Surrogate-model predictions

At the ML-HSE06 hybrid DFT level, P on Ge's site next to Ti on Ge's site in α-quartz GeO2 (space group P3121) shows a binding energy of the complex (positive = bound) for Fermi level at the host's own trapped hole's level of 0.05 eV. At the estimated HSE06 hybrid DFT level, Ga_Hf-As_O in zircon-type HfSiO4 shows a binding energy of the complex (positive = bound) for As_O^{+5} + Ga_Hf^{-1} -> (As_O-Ga_Hf)^{+4} of 3.67 eV. At the ML-estimated HSE06 hybrid DFT level, O_P-Cl_P in zinc blende GaP shows a binding energy of the complex (positive = bound) for Cl_P^{+1} + O_P^{0} -> (Cl_P-O_P)^{+1} of 1.31 eV. At the surrogate HSE06 hybrid DFT level, H_i-Co_i in diamond-cubic Ge (space group Fd-3m, cubic) shows a binding energy of the complex (positive = bound) for EF at midgap of 0.83 eV.